Compound; Symmetry; Case; Method; Remark; Result
AlAsO3; R-3; -; ML-r2SCAN meta-GGA; -; high-frequency dielectric constant ε∞ (r2SCAN) 3.25
4H-SiC (000-1)/vanadium tetraphosphide interface; -; -; ML-r²SCAN with HSE06 band edges; this method failed a lab check; barrier height ΦBn 1.15 eV
GeHo2Si; Amm2; -; ML-r2SCAN meta-GGA; -; bulk modulus K 93 GPa
As2K3O8Sc; P-3; -; ML-HSE06 hybrid DFT; -; estimated VBM–CBM gap 5.99 eV
Ag4As2CsO8Rb; C2/m; -; ML-r2SCAN meta-GGA; -; electron effective mass 0.46 m₀
AlB2LaO6; R-3; temperature: 300; ML-r2SCAN meta-GGA; -; mean κ_lat at room temperature with no phonon–isotope scattering (r2SCAN phonon BTE) 5.4 W/(m K)
In2TiTe4; I-4; -; ML-r2SCAN meta-GGA; -; high-frequency dielectric constant ε∞ (r2SCAN) 10.2
Ba2CuPt4Zn3; I-42m; -; ML-r2SCAN meta-GGA; -; Drude plasma energy ħΩ_p 3.49 eV
(110)-oriented As2BeSn surface; I-42d; -; ML-r²SCAN+rVV10; -; IP 5.22 eV
magnesium silicon arsenide; P-4m2; -; ML-r²SCAN, quasi-harmonic to first order; -; average linear CTE at room temperature (r2SCAN) 5.0 ×10⁻⁶ K⁻¹
In2O7Sn2; Fd-3m; In–Sn exchange defect, charge: 0; ML-r2SCAN meta-GGA; -; formation energy of a close antisite pair 1.57 eV
CoLaSn; P-62m; -; ML-r²SCAN, quasi-harmonic to first order; -; average linear CTE at room temperature (r2SCAN) 13.9 ×10⁻⁶ K⁻¹